Estimates for ideal, clean interfaces

Q: What does ML-predicted r2SCAN+rVV10 give for P4/nmm ZrSiS(001) on Pna21 ZnSiN2(010) (remark: this method failed a lab check: work of separation)?
A: The work of separation is 1.78 J/m².

Task: estimate the ML-predicted r2SCAN+rVV10 result for CuAl (001) with a Ta₂B (001) overlayer.
Answer: work of separation 3.91 J/m²

Q: What does ML-predicted r2SCAN+rVV10 give for a V (110) coating on Ta₂O₅ (111) (B-type pentoxide structure) (remark: this method failed a lab check: a work of adhesion's change between two substrates)?
A: The work of separation is 2.74 J/m².

Task: estimate the ML-predicted r2SCAN+rVV10 result for Cmcm BaPd(010) on R-3m Sb2Te3(0001) (remark: this method failed a lab check: work of separation).
Answer: work of separation 1.1 J/m²

Task: estimate the ML-predicted r2SCAN+rVV10 result for P42/mnm ZnSb2O6(100) on P4/nmm LaOCl(001).
Answer: work of separation 0.33 J/m²

Q: What does ML-predicted r2SCAN+rVV10 give for Ba₃GeO (010) with an Ag₂ZnSnS₄ (001) overlayer?
A: The work of separation is 1.06 J/m².

Task: estimate the ML-predicted r2SCAN+rVV10 result for AlO₂H (100) with a SrGa₄ (103) overlayer (remark: this method failed a lab check: work of separation).
Answer: work of separation 0.37 J/m²

Q: What does ML-predicted r2SCAN+rVV10 give for SrAgP (10-10) with a TiRu (100) overlayer (remark: this method failed a lab check: work of separation)?
A: The work of separation is 1.64 J/m².

Task: estimate the ML-predicted r2SCAN+rVV10 result for Zr₅Al₃C (10-10) with a CoGa₃ (001) overlayer.
Answer: work of separation 3.15 J/m²

Task: estimate the ML-predicted r2SCAN+rVV10 result for Fm-3m Ni(110) on Fddd RuAl2(111) (remark: this method failed a lab check: work of separation).
Answer: work of separation 3.76 J/m²

Task: estimate the ML-predicted r2SCAN+rVV10 result for Fe₃Al (100) with an Y₂C₃ (100) overlayer.
Answer: work of separation 3.21 J/m²

Q: What does ML-predicted r2SCAN+rVV10 give for NiGe (001) with a Ni₃Si (100) overlayer?
A: The work of separation is 3.9 J/m².